Learned estimates of DFT results for materials that may not exist (not first-principles results)

a-SiLaAlOx (Si:La:Al = 81:11:8) / ML-r2SCAN (remark: a learned potential made the glass) / estimated energy gap including band tails 4.52 eV
AgTi deposited on a-ZrO2 / ML-r2SCAN (remark: a learned potential made the glass) / ideal work of separation with unrelaxed surfaces 2.54 J/m^2
amorphous B41Sb13Se39Te7 / ML-r2SCAN with HSE06's shift (remark: a learned potential made the glass; this method failed a lab check) / estimated Tauc-plot optical bandgap 1.57 eV
Rb2SrB3CN2 [P1], (10-1) surface / ML-r2SCAN+rVV10 / workfunction 2.04 eV
orthorhombic Ba2O3Zr [Immm], neutral vacant Ba site (VBa), barium chemical potential at its upper limit / ML-r2SCAN / formation energy 1.65 eV
Si0.46875Ge0.53125/Si0.5625Ge0.4375 heterojunction, pseudomorphic on GaAs(110) / ML-HSE06 + SOC (remark: this method failed a lab check) / band offset CBM(Si0.5625Ge0.4375) − CBM(Si0.46875Ge0.53125) -0.06 eV
amorphous SiO2/HfO2 with a mixed-oxide dipole layer (75% Gd, 25% Y) / ML-r2SCAN (remark: a learned potential made the glass; this method failed a lab check; the HfO2 is largely crystalline) / Vt shift -0.439 V
Ba(110) on LaScO3(001) (orthorhombic perovskite structure) / ML-r2SCAN+rVV10 with HSE06 band edges / n-type Schottky barrier 1.33 eV
NbC(100)/ML PdSe2 junction / ML-r2SCAN+rVV10 / work of separation without relaxation 1.24 J/m^2
hexagonal Ga4Ni3Pd3Sc2 [P6/mmm] / ML-r2SCAN / formation enthalpy -0.64 eV per atom
a-Si-Sc-Sr-Ti-O-N (cation ratio Si:Sc:Sr:Ti = 40:31:23:6, N/(N+O) = 0.06) / ML-HSE06 (remark: a learned potential made the glass) / estimated energy gap including band tails 4.48 eV
ZrW2 on CdS(10-10) / ML-r2SCAN / areal energy density of the interface 0.03 J/m^2